Learned estimates of DFT results for materials that may not exist:

ML-r²SCAN predicts that Al3Zr5Hf (space group No. 193) has a universal anisotropy index of 0.123.
ML-r²SCAN predicts that Rh4FeTa5 (space group No. 123) has a universal anisotropy index of 0.78.
ML-r²SCAN predicts that FeCo4Ge3 (space group P4/mmm) has a universal anisotropy index of 0.47.
ML-r²SCAN gives Nb24IrPd2 (space group Cm) a universal anisotropy index of 0.29.
ML-r²SCAN gives GaW3N (space group No. 63) a universal anisotropy index of 0.77.
ML-r²SCAN predicts that Cu8Ir (space group No. 139) has a universal anisotropy index of 2.00.
ML-r²SCAN predicts that In6SrPt5 (space group No. 71) has a universal anisotropy index of 1.01.
ML-r²SCAN+rVV10 gives BiAuZn (space group No. 216) a universal anisotropy index of 1.08.
ML-r²SCAN+rVV10 predicts that PdSeS3 (space group P21/m) has a universal anisotropy index of 5.3.
ML-r²SCAN predicts that Sn2MgBa8 (space group No. 12) has a universal anisotropy index of 0.76.
ML-r²SCAN gives TiAu4Mg3 (space group No. 123) a universal anisotropy index of 2.07.
ML-r²SCAN gives Ga11Ir2 (space group No. 8) a universal anisotropy index of 0.53.
ML-r²SCAN+rVV10 predicts that Bi3Cd2Ca3Sb4 (space group No. 99) has a universal anisotropy index of 0.82.
ML-r²SCAN gives Co16Ti6Si7 (space group No. 225) a universal anisotropy index of 0.038.
ML-r²SCAN predicts that Tl2Fe4Ti5 (space group No. 65) has a universal anisotropy index of 0.59.
ML-r²SCAN gives Pt3FeW2 (space group No. 221) a universal anisotropy index of 0.67.